Values estimated by a neural network for known or invented materials (not first-principles results).

Formula & Symmetry & Method & Result \\
\hline
Cu host with Bi solute at T = 400 K & - & ML-DFT (r2SCAN) & intergranular segregation free energy -1.05 eV \\
YMn2Al2Cr & Pmma & ML-DFT (r2SCAN) & α$_V$/3 at room temperature 13.0 ×10⁻⁶ K⁻¹ \\